{"compound": "GaP0.9375Sb0.0625/AlAs on AlAs0.5P0.5(001)", "method": "ML-HSE06 with spin–orbit coupling", "remark": "this method failed a lab check", "valence band offset of GaP0.9375Sb0.0625 with respect to AlAs [eV]": 0.3}
{"compound": "Cd0.625Zn0.375Se/Ga0.625In0.375P heterojunction (substrate: GaAs(001))", "method": "ML-HSE06 with spin–orbit coupling", "remark": "this method failed a lab check", "valence band offset of Zn0.375Cd0.625Se with respect to In0.375Ga0.625P [eV]": -0.2}
{"compound": "Ga0.8125Al0.1875N/Mg0.3125Cd0.1875Zn0.5O heterojunction (substrate: GaN(0001))", "method": "ML-HSE06 with spin–orbit coupling", "remark": "this method failed a lab check", "valence band offset of Al0.1875Ga0.8125N with respect to Mg0.3125Cd0.1875Zn0.5O [eV]": 0.0}
{"compound": "GaAs0.5Sb0.5/InAs0.5625P0.4375 on InAs0.8125P0.1875(001)", "method": "ML-HSE06 with spin–orbit coupling", "remark": "this method failed a lab check", "valence band offset of GaAs0.5Sb0.5 with respect to InAs0.5625P0.4375 [eV]": 0.6}
{"compound": "Ga0.9375In0.0625Sb/Ga0.875In0.125Sb heterojunction (substrate: GaSb(001))", "method": "ML-HSE06 with spin–orbit coupling", "remark": "this method failed a lab check", "valence band offset of In0.0625Ga0.9375Sb with respect to In0.125Ga0.875Sb [eV]": 0.0}
{"compound": "Al0.1875Ga0.8125P0.875Sb0.125/Al0.25Ga0.75As0.9375P0.0625 heterojunction (substrate: GaAs(001))", "method": "ML-HSE06 with spin–orbit coupling", "remark": "this method failed a lab check", "valence band offset of Al0.1875Ga0.8125P0.875Sb0.125 with respect to Al0.25Ga0.75As0.9375P0.0625 [eV]": 0.0}
{"compound": "Ga0.0625In0.9375As/Al0.5Ga0.5As0.375Sb0.625 heterojunction (substrate: InAs(110))", "method": "ML-HSE06 with spin–orbit coupling", "remark": "this method failed a lab check", "valence band offset of In0.9375Ga0.0625As with respect to Al0.5Ga0.5As0.375Sb0.625 [eV]": -0.3}
{"compound": "Ga0.375Al0.625Sb/InP0.1875As0.8125 heterojunction (substrate: InP(001))", "method": "ML-HSE06 with spin–orbit coupling", "remark": "this method failed a lab check", "valence band offset of Al0.625Ga0.375Sb with respect to InAs0.8125P0.1875 [eV]": 0.6}
{"compound": "gallium nitride/In0.25Al0.375Ga0.375N heterojunction (substrate: Mg0.125Zn0.875O(0001))", "method": "ML-HSE06 with spin–orbit coupling", "remark": "this method failed a lab check", "valence band offset of GaN with respect to In0.25Al0.375Ga0.375N [eV]": 0.1}
{"compound": "Ga0.4375In0.5625As/Al0.6875In0.3125As heterojunction (substrate: GaAs(110))", "method": "ML-HSE06 with spin–orbit coupling", "remark": "this method failed a lab check", "valence band offset of In0.5625Ga0.4375As with respect to In0.3125Al0.6875As [eV]": 0.4}
{"compound": "In0.375Ga0.625As0.375Sb0.625/In0.25Ga0.75As on In0.4375Al0.5625As0.5P0.5(001)", "method": "ML-HSE06 with spin–orbit coupling", "remark": "this method failed a lab check", "valence band offset of In0.375Ga0.625As0.375Sb0.625 with respect to In0.25Ga0.75As [eV]": 0.8}
{"compound": "In0.3125Ga0.6875As/In0.3125Al0.6875As on GaSb(110)", "method": "ML-HSE06 with spin–orbit coupling", "remark": "this method failed a lab check", "valence band offset of In0.3125Ga0.6875As with respect to In0.3125Al0.6875As [eV]": 0.3}